Estimates for ideal, clean interfaces

ML-estimated r2SCAN+rVV10 run on Fm-3m CoSi2(111) on P63/mmc Zr2InN(10-10) finished: interface separation energy = 2.15 J/m2
ML-estimated r2SCAN+rVV10 run on cubic Ge(110)/cubic Mg2Sn(111) finished: interface separation energy = 1.09 J/m2
ML-estimated r2SCAN+rVV10 run on Fm-3m Ir(110) on Pnnm PtGe2(110) finished: interface separation energy = 3.75 J/m2
ML-estimated r2SCAN+rVV10 run on tetragonal CoPt(100)/tetragonal MgH2(110) (remark: this method failed a lab check: work of separation) finished: interface separation energy = 2.47 J/m2